# Output of a DFT surrogate for known or invented materials (not simulated directly)

* TaNiPt2 (space group I4/mmm, No. 139), neutral vacant Ni site (Va_Ni), under nickel-rich conditions: ML-r2SCAN defect formation enthalpy ΔHf 1.3 eV
* Hf7TaC8 (space group P63/mmc): ML-r2SCAN ρ(300 K) 26 μΩ·cm
* MgCO3 (space group R-3c, No. 167), Br-on-O substitution (Br_O): ML-HSE06 (remark: further charges may be stable) E(+/0) - E_VBM 4.9 eV
* MgP2O6 (space group Pbcn, No. 60), vacant P site (Va_P): ML-r2SCAN with HSE06 band edges (remark: further charges may be stable) E(0/-) - E_VBM 2.9 eV
* ZnCd4Si3Sn2As10 (space group Pnma, No. 62): ML-r2SCAN low-frequency dielectric constant 15
* La5AgSn3Sb2As (space group P2/m, No. 10): ML-HSE06 predicted bandgap 0.0 eV
* Ca3Ce2HfN6 (space group C2/m, No. 12): ML-r2SCAN mh* 1.3 m₀
* amorphous B32As34Se34: ML-r2SCAN (remark: a learned potential made the glass) εs 11
* bcc Na (110) on top of BaBN2 (010) (Cmce): ML-r2SCAN+rVV10 (remark: this method failed a lab check) work of separation 0.5 J/m^2
* amorphous CoWB (atomic ratio Co:W:B = 71:12:17): ML-r2SCAN (remark: a learned potential made the glass) E_form 0.1 eV atom⁻¹
* SrGaO3 (space group Pm-3m, No. 221): ML-r2SCAN shear modulus 65 GPa
* InSb covered by amorphous Al2O3: ML-r2SCAN with hybrid band edges (remark: a learned potential made the glass; this method failed a lab check) electron tunneling barrier 3.4 eV
* ScInO3 (space group Pnma): ML-r2SCAN+U (remark: without LO-TO splitting) maximum zone-center phonon frequency (no LO-TO splitting) 663 1/cm
* SrZrO3/SrSnO3 on La0.5Y0.5Sc0.75Lu0.25O3(001): an ML model of a dielectric-dependent hybrid + SOC (remark: this method failed a lab check) CBM of SrSnO3 relative to SrZrO3 -1.8 eV
* orthorhombic Nb5B6 (010) contact to orthorhombic AlInN2 (010) [wurtzite (10-10)]: ML-r2SCAN+rVV10 with HSE06 band edges (remark: this method failed a lab check) electron injection barrier 0.4 eV
* Sm2O2Te(102) (space group I4/mmm, No. 139): ML-r2SCAN surface energy σ 0.8 J/m^2